Within ML-r2SCAN+rVV10 with HSE06 band edges, orthorhombic SrH₂(011)/A-Nd₂O₃(0001) (remark: 4f levels left out) is found to have a band offset VBM(SrH₂) − VBM(Nd₂O₃) of 0.77 eV.